Rough figures, taken from calculations and perturbed at random

Q: What does approximate HSE06 give for the first-neighbour pair formed by a single H interstitial and an extra O atom between lattice sites in polar orthorhombic HfO2?
A: The reaction energy gain for H_i(-1) + O_i(-2) → H_i–O_i(-3) is 0.3 eV.